Surrogate-model predictions

Within ML-HSE06, the first-neighbour pair formed by a single Ni interstitial and the V_B defect in BN (F-43m) is found to have an energy gain upon v_B(-2) + Ni_i(0) → v_B–Ni_i(-2) of 5.25 eV.